Surrogate-model predictions

Task: estimate the ML-r2SCAN+rVV10 result for Cu(100) [Fm-3m] with a Nb(110) [Im-3m] overlayer.
Answer: interface separation energy 3.7 J/m^2

Q: What does ML-r2SCAN+rVV10 give for MgAg(100) [Pm-3m] with a Ta2Se(001) [P4/nmm] overlayer?
A: The interface separation energy is 1 J/m^2.

Q: What does ML-r2SCAN+rVV10 give for K(110) on AlF3(11−20) (rhombohedral trifluoride structure) (remark: this method failed a lab check: a work of adhesion's change between two substrates)?
A: The work of interfacial separation per unit area is 0.6 J/m^2.

Task: estimate the ML-r2SCAN+rVV10 result for P42/mnm MoO2(101) on Pm-3m TbMg(110).
Answer: interface separation energy 3.6 J/m^2

Task: estimate the ML-r2SCAN+rVV10 result for Fm-3m Rh(111) on Pm-3n V3Si(110).
Answer: interface separation energy 5.8 J/m^2

Task: estimate the ML-r2SCAN+rVV10 result for Ba3In2O6(001) [I4/mmm] with a BaCeO3(010) [Pnma] overlayer.
Answer: interface separation energy 2 J/m^2

Q: What does ML-r2SCAN+rVV10 give for BaSnO3(110) [Pm-3m] with an Ag2F(10-10) [P-3m1] overlayer (remark: this method failed a lab check: work of separation)?
A: The interface separation energy is 1.7 J/m^2.

Q: What does ML-r2SCAN+rVV10 give for MgB2(10-10) [P6/mmm] with a NiSi(111) [Pnma] overlayer?
A: The interface separation energy is 3.7 J/m^2.

Q: What does ML-r2SCAN+rVV10 give for Pt3Ge2(001) [Pnma] with a HfTe3(001) [P21/m] overlayer?
A: The interface separation energy is 0.7 J/m^2.

Q: What does ML-r2SCAN+rVV10 give for KNbO3(100) [Amm2] with an AlP(100) [F-43m] overlayer?
A: The interface separation energy is 1.1 J/m^2.

Q: What does ML-r2SCAN+rVV10 give for Ag2BaS2(0001) [P-3m1] with a Ta2GaC(0001) [P63/mmc] overlayer (remark: this method failed a lab check: work of separation)?
A: The interface separation energy is 2.1 J/m^2.

Task: estimate the ML-r2SCAN+rVV10 result for LiI(100) [Fm-3m] with a Zr5Te4(110) [I4/m] overlayer (remark: this method failed a lab check: work of separation).
Answer: interface separation energy 0.4 J/m^2

Q: What does ML-r2SCAN+rVV10 give for La(111) [Fm-3m] with a Ta3B2(100) [P4/mbm] overlayer?
A: The interface separation energy is 3.2 J/m^2.

Task: estimate the ML-r2SCAN+rVV10 result for TiO2(110) [P42/mnm] with a Zn2SnO4(001) [Imma] [spinel (100)] overlayer.
Answer: interface separation energy 0.8 J/m^2

Task: estimate the ML-r2SCAN+rVV10 result for I4/mmm TaNi2(001) on Pm-3n Mo3Si(100).
Answer: interface separation energy 4.9 J/m^2

Q: What does ML-r2SCAN+rVV10 give for VFeSb(110) [F-43m] with a SrZrO3(110) [Pm-3m] overlayer?
A: The interface separation energy is 2 J/m^2.

Task: estimate the ML-r2SCAN+rVV10 result for W(110) [Im-3m] with a PtSn2(110) [Fm-3m] overlayer.
Answer: interface separation energy 3.3 J/m^2

Task: estimate the ML-r2SCAN+rVV10 result for W2C(010) [Pbcn] with a TaN(10-10) [P-62m] overlayer.
Answer: interface separation energy 5.1 J/m^2

Task: estimate the ML-r2SCAN+rVV10 result for Pm-3m LaZn(110) on Pm-3m ErMg(111).
Answer: interface separation energy 2 J/m^2

Q: What does ML-r2SCAN+rVV10 give for Cu(001) in contact with NaTaO3(010) (remark: this method failed a lab check: a work of adhesion's change between two substrates)?
A: The work of interfacial separation per unit area is 0.7 J/m^2.

Q: What does ML-r2SCAN+rVV10 give for TbPO4(110) [I41/amd] with a WC(11-20) [P-6m2] overlayer (remark: this method failed a lab check: work of separation)?
A: The interface separation energy is 1.9 J/m^2.

Task: estimate the ML-r2SCAN+rVV10 result for Sn(110) [I41/amd] with a Ni(100) [Fm-3m] overlayer.
Answer: interface separation energy 2.9 J/m^2

Q: What does ML-r2SCAN+rVV10 give for Im-3m Li(110) on P63/mmc Nb4AlC3(0001)?
A: The interface separation energy is 2.2 J/m^2.

Task: estimate the ML-r2SCAN+rVV10 result for TbAsO4(100) [I41/amd] with a MoTe2(0001) [P63/mmc] overlayer.
Answer: interface separation energy 0.3 J/m^2